Neural-network predictions for materials that may not exist (not first-principles results)

With an ML model of the study of a defect (r2SCAN, against HSE06's band edges), we obtain for vanadium on the Ga site in ZnGaAlO4 [Imma] (remark: further charges may be stable) a defect formation energy at mid-gap under the most favorable growth conditions of 0.05 eV.

Calculations on a S vacancy (V_S) in BaZn2Co3Hg2S8 [R-3m] (in the growth environment that most promotes this defect) with ML-r2SCAN with HSE06 band edges (remark: further charges may be stable) yield an energy of defect formation with the Fermi level at the gap centre of 1.26 eV.

With ML-r2SCAN with HSE06 band edges, we obtain for Er on the Sr site (Er_Sr) in SrZnO2 (strontium zinc oxide) [Pnma] (in the growth environment that most promotes this defect) (remark: further charges may be stable) an energy of defect formation with the Fermi level at the gap centre of 0.07 eV.

With ML-r2SCAN with HSE06 band edges, we obtain for Cd on Cu's site in Cu2CdGeO4 [Pmn21] (in the growth that favours it most) (remark: further charges may be stable) an energy of defect formation with the Fermi level at the gap centre of 0.22 eV.

Calculations on a S vacancy (V_S) in LaAg(SO4)2 [P-3m1] (in the growth environment that most promotes this defect) with ML-r2SCAN with HSE06 band edges (remark: further charges may be stable) yield an energy of defect formation with the Fermi level at the gap centre of 3.96 eV.

Calculations on Sc on Bi's site in BiInSe3 [R3m] (in the growth that favours it most) with ML-r2SCAN+rVV10 with HSE06 band edges (remark: further charges may be stable) yield an energy of defect formation with the Fermi level at the gap centre of 0.14 eV.

With ML-r2SCAN with HSE06 band edges, we obtain for V on La's site in LaVO4 [P21/c] (in the growth that favours it most) (remark: further charges may be stable) an energy of defect formation with the Fermi level at the gap centre of 2.14 eV.

Calculations on Mg on the C site (Mg_C) in C5H4BaN2O5 [P1] (in the growth environment that most promotes this defect) with ML-r2SCAN with HSE06 band edges (remark: further charges may be stable) yield an energy of defect formation with the Fermi level at the gap centre of 2.98 eV.

With an ML model of the study of a defect (r2SCAN, against HSE06's band edges), we obtain for a H interstitial defect (H_i) in ZnS (zinc sulfide) [P6_3mc] (remark: further charges may be stable) a defect formation energy at mid-gap under the most favorable growth conditions of 2.19 eV.

With ML-r2SCAN with HSE06 band edges, we obtain for La on the Ba site (La_Ba) in Ba3(AsO4)2 (barium arsenate) [R-3m] (in the growth environment that most promotes this defect) (remark: further charges may be stable) an energy of defect formation with the Fermi level at the gap centre of 0.05 eV.

With ML-r2SCAN with HSE06 band edges, we obtain for Cl on the O site (Cl_O) in Sc2O3 (scandium oxide) [P-3m1] (in the growth environment that most promotes this defect) (remark: further charges may be stable) an energy of defect formation with the Fermi level at the gap centre of 0.55 eV.

Calculations on La on Y's site in YRhO3 [Pnma] with an ML model of the study of a defect (r2SCAN, against HSE06's band edges, with one trapped carrier's self-interaction removed) (remark: further charges may be stable) yield a defect formation energy at mid-gap under the most favorable growth conditions of 0.23 eV.

Calculations on Sr on the Mg site (Sr_Mg) in ordered MgTe0.25Se0.75 [P-43m] (in the growth environment that most promotes this defect) with ML-r2SCAN+rVV10 with HSE06 band edges (remark: further charges may be stable) yield an energy of defect formation with the Fermi level at the gap centre of 1.05 eV.

With ML-r2SCAN+rVV10 with HSE06 band edges, we obtain for a Si interstitial defect (Si_i) in ordered Cd0.5Zn0.5Se [I-42d] (in the growth environment that most promotes this defect) (remark: further charges may be stable) an energy of defect formation with the Fermi level at the gap centre of 2.94 eV.

Calculations on Hf on the Bi site (Hf_Bi) in KBi3F10 [Fm-3m] (in the growth environment that most promotes this defect) with ML-r2SCAN with HSE06 band edges (remark: further charges may be stable) yield an energy of defect formation with the Fermi level at the gap centre of 0.01 eV.

With ML-r2SCAN with HSE06 band edges, we obtain for Nb on the Ge site (Nb_Ge) in GeO2 (germanium dioxide) [P3_121] (in the growth environment that most promotes this defect) (remark: further charges may be stable) an energy of defect formation with the Fermi level at the gap centre of 0.29 eV.